Estimated by a model fitted to DFT

Formula & System & Functional & Result \\
\hline
Sc2O3 & interstitial Sn atoms, q = +4, bixbyite & ML-HSE06 & migration enthalpy 2.19 eV \\
GaN & Cu_Ga + V_Ga complex with charge -5, wurtzite & ML-r2SCAN & migration barrier 2.02 eV \\